| Formula | Symmetry | Case | Functional | Remark | Defect's deepest level, from the nearer band edge [eV] |
|---|---|---|---|---|---|
| Cu₂In₂SeS₃ | #5 | Ptᵢ | ML-r²SCAN, against HSE06's band edges | - | 0.326 |
| Al8SbAs7 | F-43m | Co on Al's site | ML-r²SCAN, against HSE06's band edges | - | 0.57 |
| PtO₂ | #164 | Rh_Pt | ML-r²SCAN+rVV10, against HSE06's band edges | - | 0.99 |
| SmOBr | #129 | Naᵢ | ML-r²SCAN, against HSE06's band edges | 4f levels left out | 0.60 |